Properties predicted by machine learning for materials that may not exist

When Cr4 Gd1 O12 Sc3 [Pm, No. 6] is calculated with ML-r2SCAN+U, the hole mass is 5.3 m_e.

When the tetragonal W2B(001)/cubic Si(110) interface, coincidence cell 3 is calculated with ML-r2SCAN+rVV10 (remark: this method failed a lab check), the work of separation is 4.36 J/m².

When H in an interstitial position (H_i) in Ca3 O1 Si1 [R-3m, No. 166] is calculated with an ML model of the study of a defect (r2SCAN, against HSE06's band edges) (remark: further charges may be stable), the defect's formation energy in mid-gap, under the growth that favours it is 0.82 eV.

We ran ML-r2SCAN+rVV10 on Ia-3d Y3Al5O12(110) on F-43m GaAs(110) (remark: this method failed a lab check) and found that its work of separation is 1.23 J/m².

We ran ML-r2SCAN with HSE06 band edges on antisite S on the In sublattice (SIn) in Cu2 In2 S1 Te3 [C2, No. 5] (growth conditions giving the lowest defect formation energy) (remark: further charges may be stable) and found that its formation energy with Fermi level in mid gap is 2.31 eV.

We ran ML-hybrid DFT (HSE06) on Bi1 H4 Na1 [R-3m, No. 166] and found that its electronic permittivity is 4.75.

When Co4 P4 Pr1 Sr1 [P4/mmm, No. 123] is calculated with ML-DFT (r2SCAN) (remark: 4f levels left out), the predicted band gap is 0.00 eV.

When the HfN(100)/single-layer WS2 junction is calculated with ML-r2SCAN+rVV10 with HSE06 band edges (remark: this method failed a lab check), the electron barrier is 0.29 eV.